Estimates, from a fitted model

For each compound: ML-estimated second-order elastic constant C12 [gigapascals]; ML-estimated shear modulus G [GPa]; ML-estimated thermal conductivity [W/mK]
Ir3Yb = 150, 81, 18.5
CeBr0.04Cl0.96O = 51, 39.0, 2.37
Nd0.3Pr0.7GaO2.992 = 120, 81, 3.32